Approximate values: calculated results with some random noise added.

In approximate r2SCAN (VASP, relaxed), the segregation energy from the bulk associated with P substituting for Si in atomic layer 1 of the interface between amorphous Ni₀.₅₀Si₀.₅₀ and Si (site 4, coordinated by 3 Ni and 3 Si, sample 2) is about -0.74 eV.
The entry for substitutional P on Si site 1 (4 Si neighbors) in layer 4 of the a-Ni₀.₅₀(Si,Ge)0.50/Si₀.₅Ge₀.₅ contact (sample 3) records the approximate HSE06 (VASP, unrelaxed, k points: 2) segregation energy from the bulk as about -0.76 eV.
Entry for B for Si in plane 2 (site 2, with 1 Zr and 4 Si as neighbours) at a contact of amorphous Zr0.50Si0.50 on Si, sample 2: approximate r2SCAN (VASP, relaxed) segregation energy from the bulk = -0.52 eV.
For substitutional B on Si site 3 (4 Si neighbours) in plane 3 of the a-Ti₀.₅₀(Si,Ge)0.50/Si₀.₅Ge₀.₅ interface (wide sample 6), the segregation energy from the bulk expected from approximate HSE06 + SOC is -0.32 eV.
For the segregation energy from the bulk for the Ga-doped a-Ti₀.₅₀(Si,Ge)0.50/Si₀.₅Ge₀.₅ contact (sample 1, dopant on Ge site 3 in plane 4, with 2 Ge and 2 Si neighbors), the approximate r2SCAN (VASP, relaxed, force limit: 0.01) value is about -0.31 eV.
As for the Sb-on-Si defect in atomic layer 3 (site 1, next to 4 Si atoms) of the Si/amorphous Ti₀.₅₀Si₀.₅₀ junction, sample 3, the segregation energy from the bulk with approximate r2SCAN (VASP, relaxed) comes out at -0.12 eV.
Using approximate HSE06 + SOC, we find that the segregation energy from the bulk for B for Si in plane 2 (site 4, with 1 Ti and 4 Si as neighbours) at a contact of amorphous Ti0.33Si0.67 on Si, sample 1 is -0.6 eV.
The predicted segregation energy from the bulk for As for Si in the film (site 1, with 1 Ti and 3 Si as neighbours) at a contact of amorphous Ti0.50Si0.50 on Si, sample 10, using approximate HSE06 + SOC, is -0.9 eV.
Using approximate r2SCAN (VASP, unrelaxed), we find that the segregation energy from the bulk for As_Si at the a-Ti₀.₆₂(Si,Ge)0.38/Si₀.₅Ge₀.₅ contact (sample 3, plane 1, site 1, neighbors: 3 Ti, 2 Ge, 1 Si) is about -1.5 eV.
For the segregation energy from the bulk of substitutional P on Si site 1 (4 Si neighbors) in layer 4 of the a-Ni₀.₅₀(Si,Ge)0.50/Si₀.₅Ge₀.₅ contact (sample 3), approximate r2SCAN (Ansatz, unrelaxed, k points: 2) yields about -0.78 eV.
Approximate r2SCAN (Ansatz, on VASP's structure, k points: 4) | Ga substituting for Si in atomic layer 1 of the interface between amorphous Ti₀.₅₀Si₀.₅₀ and Si (site 3, coordinated by 2 Ti and 3 Si, sample 15) | segregation energy from the bulk | -0.85 eV
The approximate r2SCAN (VASP, relaxed) result for the segregation energy from the bulk of the Se-on-Si defect in atomic layer 1 (site 2, next to 4 Si atoms) of the Si/amorphous Ti₀.₃₃Si₀.₆₇ junction, sample 2 is -1.19 eV.
System: the As-on-Si defect in atomic layer 2 (site 1, next to 4 Si atoms) of the Si/amorphous Ni₀.₅₀Si₀.₅₀ junction, sample 3; functional: approximate r2SCAN (VASP, relaxed); segregation energy from the bulk: -1.0 eV.
Note on the As_Ge substitutional defect with 1 Ti, 1 Ge and 3 Si nearest neighbors at site 4 in plane 3 of Si₀.₅Ge₀.₅/a-Ti₀.₃₃(Si,Ge)0.67 interface sample 4: segregation energy from the bulk with approximate HSE06 + SOC is about -0.4 eV.
The segregation energy from the bulk for the P-doped a-Ti₀.₃₃(Si,Ge)0.67/Si₀.₅Ge₀.₅ contact (sample 3, dopant on Ge site 3 in plane 2, with 1 Ge and 3 Si neighbors), according to approximate r2SCAN (VASP, relaxed), is about -0.68 eV.
For the As-on-Si substitution with 3 Ti and 2 Si neighbours in the film of the a-Ti₀.₅₀Si₀.₅₀-on-Si contact (site 1, sample 7), the segregation energy from the bulk expected from approximate HSE06 + SOC is about -1.20 eV.
Estimated segregation energy from the bulk for Ga for Ge in the film (site 15, with 5 Ti, 2 Ge and 2 Si as neighbours) at a contact of amorphous Ti0.50(Si,Ge)0.50 on Si0.5Ge0.5, wide sample 4 (approximate r2SCAN (VASP, relaxed)): about -0.7 eV.
System: P_Si in the film at the a-Ti₀.₅₀(Si,Ge)0.50/Si₀.₅Ge₀.₅ interface (sample 11, site 1, coordination: 2 Ge, 2 Si); functional: approximate HSE06 + SOC; segregation energy from the bulk: about -1.17 eV.
